Values estimated by a neural network (not simulated directly):

* LaInS3 (space group Pnma): ML-r2SCAN+rVV10 predicted Eg^dir 1.64 eV